Estimates for ideal, clean interfaces

P4/nmm BiOBr(001) on top of Pnma Sb2Se3(100)
functional: ML-r²SCAN+rVV10
work of separation: 0.22 J/m²

Fm-3m Au(111) on top of Fm-3m NdSe(100)
functional: ML-r²SCAN+rVV10
work of separation: 1.88 J/m²